Task: estimate the ML-r²SCAN+rVV10 with HSE06 band edges result for the LiF (100) (Fm-3m)/Sr4P2O (110) (I4/mmm) heterojunction.
Answer: E_v(film) - E_v(substrate) -6.60 eV

Task: estimate the ML-r²SCAN+rVV10 with HSE06 band edges result for the HfZrO4 (001) (P-1) [baddeleyite (001)]/Li2S (111) (Fm-3m) heterojunction.
Answer: E_v(film) - E_v(substrate) -1.73 eV

Q: What does ML-r²SCAN+rVV10 with HSE06 band edges give for the Bi2Al4O9 (010) (Pbam)/Zn3Mo2O9 (101) (P2_1/m) heterojunction?
A: The E_v(film) - E_v(substrate) is 0.31 eV.

Task: estimate the ML-r²SCAN+rVV10 with HSE06 band edges result for the FeSe2 (010) (Pnnm)/WSe2 (0001) (P6_3/mmc) heterojunction.
Answer: E_v(film) - E_v(substrate) -0.37 eV

Task: estimate the ML-r²SCAN+rVV10 with HSE06 band edges result for the BaCu2O2 (001) (I4_1/amd)/InP (111)B (F-43m) heterojunction.
Answer: E_v(film) - E_v(substrate) -0.35 eV

Task: estimate the ML-r²SCAN+rVV10 with HSE06 band edges result for I-4 ZnAl2Se4(100) on Fm-3m CaSe(100), fit 2.
Answer: E_v(film) - E_v(substrate) -2.33 eV

Q: What does ML-r²SCAN+rVV10 with HSE06 band edges give for the WO3 (001) (P4/nmm)/P (010) (Cmce) heterojunction?
A: The E_v(film) - E_v(substrate) is -2.43 eV.

Task: estimate the ML-r²SCAN+rVV10 with HSE06 band edges result for the Te (10-10) (P3_121)/TmOI (001) (P4/nmm) heterojunction (remark: 4f levels left out).
Answer: E_v(film) - E_v(substrate) 2.08 eV

Q: What does ML-r²SCAN+rVV10 with HSE06 band edges give for Cm AlGa3N4(010) [wurtzite (11-20)] on R-3c Ga2O3(01-12)?
A: The E_v(film) - E_v(substrate) is 1.36 eV.

Task: estimate the ML-r²SCAN+rVV10 with HSE06 band edges result for the LiTa3O8 (010) (C2/c)/SiO2 (10-11) (P3_221) heterojunction, lattice match 2.
Answer: E_v(film) - E_v(substrate) 0.33 eV

Task: estimate the ML-r²SCAN+rVV10 with HSE06 band edges result for Fm-3m BaO(100) on P21/c La2SiO5(100).
Answer: E_v(film) - E_v(substrate) 1.34 eV

Task: estimate the ML-r²SCAN+rVV10 with HSE06 band edges result for the NaBr (110) (Fm-3m)/RbH (110) (Fm-3m) heterojunction, lattice match 2.
Answer: E_v(film) - E_v(substrate) -1.65 eV

Task: estimate the ML-r²SCAN+rVV10 with HSE06 band edges result for the CaMg2Sb2 (0001) (P-3m1)/6H SiC (0001)B heterojunction.
Answer: E_v(film) - E_v(substrate) 1.00 eV

Q: What does ML-r²SCAN+rVV10 with HSE06 band edges give for the Ca2SiO4 (100) (Pnma)/CdZnTe2 (100) (P-4m2) [zincblende (110)] heterojunction?
A: The E_v(film) - E_v(substrate) is -1.94 eV.

Task: estimate the ML-r²SCAN+rVV10 with HSE06 band edges result for the HfO2 (010) (Pbca)/Ga2O3 (100) (C2/m) heterojunction.
Answer: E_v(film) - E_v(substrate) -0.13 eV

Q: What does ML-r²SCAN+rVV10 with HSE06 band edges give for the MgTe2 (100) (Pa-3)/BaSnO3 (110) (Pm-3m) heterojunction, lattice match 3?
A: The E_v(film) - E_v(substrate) is 2.68 eV.

Task: estimate the ML-r²SCAN+rVV10 with HSE06 band edges result for the K2Pt (110) (Fm-3m)/PbTe (100) (Fm-3m) heterojunction.
Answer: E_v(film) - E_v(substrate) -0.59 eV

Task: estimate the ML-r²SCAN+rVV10 with HSE06 band edges result for Pm-3m BaZrO3(110) on I41/amd ZrSiO4(100).
Answer: E_v(film) - E_v(substrate) 0.72 eV

Task: estimate the ML-r²SCAN+rVV10 with HSE06 band edges result for the SrZnO2 (101) (Pnma)/ZrSiO4 (100) (I4_1/amd) heterojunction.
Answer: E_v(film) - E_v(substrate) 1.35 eV

Q: What does ML-r²SCAN+rVV10 with HSE06 band edges give for the SnTe (100) (Fm-3m)/Ag3PS4 (010) (Pmn2_1) heterojunction?
A: The E_v(film) - E_v(substrate) is 1.60 eV.

Task: estimate the ML-r²SCAN+rVV10 with HSE06 band edges result for the SrP (10-10) (P-62m)/Bi12SiO20 (100) (I23) heterojunction, lattice match 2.
Answer: E_v(film) - E_v(substrate) 2.36 eV

Q: What does ML-r²SCAN+rVV10 with HSE06 band edges give for the SiC2N4 (100) (Pn-3m)/AlInN2 (010) (Pmc2_1) [wurtzite (10-10)] heterojunction, lattice match 3?
A: The E_v(film) - E_v(substrate) is -0.58 eV.

Q: What does ML-r²SCAN+rVV10 with HSE06 band edges give for the NdRhO3 (100) (Pnma)/Ge (100) (Fd-3m) heterojunction, lattice match 2 (remark: 4f levels left out)?
A: The E_v(film) - E_v(substrate) is -1.42 eV.

Task: estimate the ML-r²SCAN+rVV10 with HSE06 band edges result for the CuAlSe2 (110) (I-42d)/LaYO3 (001) (Pnma) heterojunction, lattice match 2.
Answer: E_v(film) - E_v(substrate) 1.88 eV

Task: estimate the ML-r²SCAN+rVV10 with HSE06 band edges result for the Mg2Si (111) (Fm-3m)/TlErS2 (0001) (R-3m) heterojunction (remark: 4f levels left out).
Answer: E_v(film) - E_v(substrate) 0.93 eV

Q: What does ML-r²SCAN+rVV10 with HSE06 band edges give for the ScN (100) (Fm-3m)/BaI2 (001) (Pnma) heterojunction?
A: The E_v(film) - E_v(substrate) is 1.55 eV.

Q: What does ML-r²SCAN+rVV10 with HSE06 band edges give for Pnma BaCu2Se2(001) on P212121 Ag2GeO3(010)?
A: The E_v(film) - E_v(substrate) is 0.81 eV.

Q: What does ML-r²SCAN+rVV10 with HSE06 band edges give for the NaCl (100) (Fm-3m)/LaAlO3 (10-14) (R-3c) heterojunction?
A: The E_v(film) - E_v(substrate) is -0.67 eV.

Task: estimate the ML-r²SCAN+rVV10 with HSE06 band edges result for Pmc21 AlInN2(010) [wurtzite (10-10)] on Cmc21 Si2N2O(010).
Answer: E_v(film) - E_v(substrate) 0.47 eV

Task: estimate the ML-r²SCAN+rVV10 with HSE06 band edges result for the AgBr (100) (Fm-3m)/SiO2 (10-11) (P3_221) heterojunction, lattice match 2.
Answer: E_v(film) - E_v(substrate) 3.01 eV

Task: estimate the ML-r²SCAN+rVV10 with HSE06 band edges result for the GaSb (110) (F-43m)/Bi2Se3 (0001) (R-3m) heterojunction.
Answer: E_v(film) - E_v(substrate) 1.11 eV

Task: estimate the ML-r²SCAN+rVV10 with HSE06 band edges result for the C (100) (Fd-3m)/WS2 (0001) (P6_3/mmc) heterojunction.
Answer: E_v(film) - E_v(substrate) -1.10 eV